# Machine-learning estimates for real and hypothetical materials (not simulated directly)

crystal & space group & system & method & result \\
\hline
AlLi$_{2}$BTe$_{3}$S$_{3}$ & P422 & - & ML-r2SCAN+rVV10 & valence-band hole effective mass 0.89 m_e \\
SnScNa & P4/nmm & - & ML-r2SCAN & valence-band hole effective mass 1.31 m_e \\
NbLa$_{3}$O$_{7}$ & Cmcm & - & ML-r2SCAN+rVV10, without spin-orbit coupling, averaged at 300 K, over all directions & average hole effective mass 2.22 m_e \\
LaBi3O4Cl4 & C2/c & - & ML-r2SCAN+rVV10 & valence-band hole effective mass 2.06 m_e \\
O10H4Ge2S4 & P21/c & - & ML-r2SCAN+rVV10 & valence-band hole effective mass 6.9 m_e \\
C$_{12}$H$_{10}$N$_{4}$ & P2$_{1}$/c & - & ML-r2SCAN+rVV10 & valence-band hole effective mass 5.9 m_e \\
CdK$_{4}$SF$_{4}$ & I4/mmm & - & ML-r2SCAN & valence-band hole effective mass 1.95 m_e \\
C$_{12}$H$_{22}$CdN$_{4}$O$_{14}$ & P-1 & - & ML-r2SCAN+rVV10 & valence-band hole effective mass 13.7 m_e \\
Rh$_{3}$Mo$_{2}$In$_{5}$Na$_{4}$O$_{20}$ & P-1 & - & ML-r2SCAN & valence-band hole effective mass 5.6 m_e \\
HgBr$_{2}$ & I4/mmm & - & ML-r2SCAN+rVV10 & valence-band hole effective mass 1.51 m_e \\
SnAgSO$_{4}$ & Cmcm & - & ML-r2SCAN & valence-band hole effective mass 1.12 m_e \\
Fe$_{2}$Mo$_{3}$O$_{9}$ & P6$_{3}$/m & - & ML-r2SCAN+U & valence-band hole effective mass 13.7 m_e \\
LiAgBi2O4 & C2/m & - & ML-r2SCAN+rVV10 & valence-band hole effective mass 1.63 m_e \\
C28H38Br2Cu2N2P2PtSe2 & P-1 & - & ML-r2SCAN+rVV10 & valence-band hole effective mass 14.9 m_e \\
CoRb$_{4}$Si$_{2}$O$_{7}$ & Cmmm & - & ML-r2SCAN+U & valence-band hole effective mass 18.6 m_e \\
VSrHTeO$_{6}$ & P2$_{1}$/c & - & ML-r2SCAN & valence-band hole effective mass 6.9 m_e \\
Cd$_{2}$Na$_{2}$CsF$_{7}$ & I4/mmm & - & ML-r2SCAN & valence-band hole effective mass 1.89 m_e \\
Ni$_{3}$K$_{2}$TeO$_{8}$ & P2$_{1}$/c & - & ML-r2SCAN+U & valence-band hole effective mass 4.9 m_e \\
C$_{18}$H$_{13}$Br$_{2}$S & C2 & - & ML-r2SCAN+rVV10 & valence-band hole effective mass 7.0 m_e \\
LaMnAlTe5S5 & P21 & - & ML-r2SCAN+rVV10 & valence-band hole effective mass 1.72 m_e \\
SnMn$_{5}$O$_{8}$ & C2 & - & ML-r2SCAN+U & valence-band hole effective mass 3.5 m_e \\
Co$_{7}$Tl$_{14}$RbTe$_{4}$S$_{14}$ & P-43n & - & ML-r2SCAN+rVV10 & valence-band hole effective mass 4.2 m_e \\
Si4H4ClO3 & Pm & - & ML-r2SCAN+rVV10 & valence-band hole effective mass 1.73 m_e \\
Cd$_{2}$ZnTe$_{2}$S$_{4}$ & Pmn2$_{1}$ & carriers: holes & ML-HSE06 with spin-orbit coupling where it matters, averaged at 300 K, over all directions & average hole effective mass (HSE06) 0.59 m_e \\